Surrogate-model predictions

## Ca-terminated CaSnO$_3$ (010) covered by Pb (001)
ML-predicted r2SCAN+rVV10 results
remark: this method failed a lab check: a work of adhesion's change between two substrates
interfacial work of separation: 0.45 J m⁻²

## tetragonal Hf$_2$Si (101)/orthorhombic NiGe (101)
ML-predicted r2SCAN+rVV10 results
interfacial work of separation: 3.79 J m⁻²

## trigonal IrGe$_4$ (10$\bar{1}$0)/tetragonal NbAs (101)
ML-predicted r2SCAN+rVV10 results
interfacial work of separation: 2.32 J m⁻²

## CrB-type TaB (010)/rhombohedral CdCl$_2$ (0001)
ML-predicted r2SCAN+rVV10 results
remark: this method failed a lab check: work of separation
interfacial work of separation: 1.54 J m⁻²

## TiSi$_2$ (021) [Cmcm]/orthorhombic HfSi (001)
ML-predicted r2SCAN+rVV10 results
interfacial work of separation: 2.53 J m⁻²

## orthorhombic ZrPtGe (100)/tetragonal ZnGeAs$_2$ (100)
ML-predicted r2SCAN+rVV10 results
remark: this method failed a lab check: work of separation
interfacial work of separation: 2.86 J m⁻²

## rhombohedral NaLuS$_2$ (0001)/cubic CaF$_2$ (111)
ML-predicted r2SCAN+rVV10 results
interfacial work of separation: 0.38 J m⁻²

## fcc Pd (110)/orthorhombic YSi (111)
ML-predicted r2SCAN+rVV10 results
interfacial work of separation: 3.89 J m⁻²

## rhombohedral Ba$_2$PCl (01$\bar{1}$2)/cubic BaO (100)
ML-predicted r2SCAN+rVV10 results
interfacial work of separation: 0.45 J m⁻²

## CsCl-type HoHg (110)/tetragonal Ba$_2$PbO$_4$ (110)
ML-predicted r2SCAN+rVV10 results
remark: this method failed a lab check: work of separation
interfacial work of separation: 2.75 J m⁻²

## L12 ScRh$_3$ (111)/hcp Os (10$\bar{1}$1)
ML-predicted r2SCAN+rVV10 results
interfacial work of separation: 5.64 J m⁻²

## Sn(100) on Y2Si2O7(110) (thortveitite structure)
ML-predicted r2SCAN+rVV10 results
remark: this method failed a lab check: a work of adhesion's change between two substrates
interfacial work of separation: 0.48 J m⁻²

## Pm-3m ScAl3(100) on Fd-3m LaPt2(100)
ML-predicted r2SCAN+rVV10 results
interfacial work of separation: 3.46 J m⁻²

## orthorhombic Ca$_3$SiO (110)/orthorhombic BaSiO$_3$ (001)
ML-predicted r2SCAN+rVV10 results
interfacial work of separation: 0.71 J m⁻²

## tetragonal TiAl$_3$ (001)/cubic Yb (100)
ML-predicted r2SCAN+rVV10 results
interfacial work of separation: 2.25 J m⁻²

## tetragonal Cu$_2$CdGeSe$_4$ (001)/tetragonal XeF$_2$ (101)
ML-predicted r2SCAN+rVV10 results
interfacial work of separation: 0.2 J m⁻²